| crystal | space group | method | refractive index at 589 nm |
|---|---|---|---|
| monoclinic C4H2O4Sr | P2_1/c | ML-r2SCAN+rVV10 shifted to the HSE06 gap | 1.78 |
| GeSTe | C2/m | ML-r2SCAN+rVV10 shifted to the HSE06 gap | 3.00 |
| rhombohedral CaLa2SnO6 | R3 | ML-r2SCAN shifted to the HSE06 gap | 2.01 |
| triclinic Zn3Cu2BO3F5 | P-1 | ML-r2SCAN+U shifted to the HSE06 gap | 1.77 |
| orthorhombic Cu2SnAs2Se4S2 | I2_12_12_1 | ML-r2SCAN+rVV10 shifted to the HSE06 gap | 3.80 |
| triclinic C18H30F2O2P2 | P-1 | ML-r2SCAN+rVV10 shifted to the HSE06 gap | 1.69 |
| orthorhombic Al3BiO6 | Cmc2_1 | ML-r2SCAN shifted to the HSE06 gap | 1.97 |
| monoclinic Sr3MoN4 | C2/c | ML-r2SCAN shifted to the HSE06 gap | 2.44 |
| monoclinic Cs2SiSeS2 | C2/m | ML-r2SCAN+rVV10 shifted to the HSE06 gap | 2.00 |
| Sb20H18S | P-1 | ML-r2SCAN+rVV10 shifted to the HSE06 gap | 3.63 |
| triclinic CeZr7O16 | P1 | ML-r2SCAN shifted to the HSE06 gap | 2.18 |
| RuZrNbO6 | P42nm | ML-r2SCAN+U shifted to the HSE06 gap | 2.73 |
| monoclinic C5H6N4OS | C2/c | ML-r2SCAN+rVV10 shifted to the HSE06 gap | 1.92 |
| monoclinic Si2Te3 (silicon telluride) | C2 | ML-r2SCAN shifted to the HSE06 gap | 3.27 |
| AcLa2Se2ClO5 | P-1 | ML-r2SCAN shifted to the HSE06 gap | 2.11 |
| rhombohedral CuTiO2(SeO3) | R-3 | ML-r2SCAN+rVV10 shifted to the HSE06 gap | 2.20 |